Note: every value here is a machine-learned estimate of the named method's result; none was calculated or measured. Some random noise has been added.

Our ML-predicted r2SCAN meta-GGA estimate of the work of separation (relaxed, with the impurity staying on whichever surface gives the lower energy) for the interface between Re(0001) and MgO(110) (rock salt structure) containing 3.4 atoms of C per square nanometre (remark: not checked against measurements) is 1.4 J m-2.
Note that the ML-predicted HSE06 hybrid DFT pair binding energy (positive = bound) for neutral pair from neutral constituents for a Pt–Na defect pair (Pt_Ge–Na_i) in Ge is 1.1 eV.
The ML-predicted r2SCAN meta-GGA work of adhesion (energy per area to part the interface into relaxed surfaces, leaving the impurity where the energy is lower) for Ni(001) bonded to Y2SiO5(-111) (X2 oxyorthosilicate structure) with 11.9 C atoms per square nanometre in between (remark: not checked against measurements) is 0.9 J m-2.
This section concerns the arsenic–cobalt complex (As<sub>Ti</sub>–Co<sub>i</sub>) in rutile titania, whose pairing energy (isolated defects minus complex) for neutral defects in ML-predicted HSE06 hybrid DFT is 0.5 eV.
Within the ML-predicted HSE06 hybrid DFT approximation, the E_b (neutral defects, positive if bound) for the Sb_{Ti}-Cl_{O} associate in antiferrodistortive TiSrO3 takes the value -0.3 eV.
If you need the pair binding energy (isolated defects minus complex) for neutral defects for the Ga_Si–Pd_Si pair in Si-I, ML-predicted HSE06 hybrid DFT gives 0.72 eV.
The ML-predicted HSE06 hybrid DFT binding energy (positive if they attract) (between neutral defects) for a pair made of a S-on-Ge substitution and a Fe interstitial defect (S_Ge–Feᵢ) in zinc blende SiGe (chemically ordered alloy) is 1.34 eV.
For the B_Si–Ta_i center in Si, we find the ML-predicted HSE06 hybrid DFT binding energy (positive if they attract) (between neutral defects) to be about 2.0 eV.
Evaluating the binding energy (positive if they attract) (between neutral defects) for a defect pair of a Hf substitutional on Ge and a Nb substitutional on Ge (HfGe–NbGe) in zinc-blende SiGe (an ordered alloy) with ML-predicted HSE06 hybrid DFT gives about 0.6 eV.
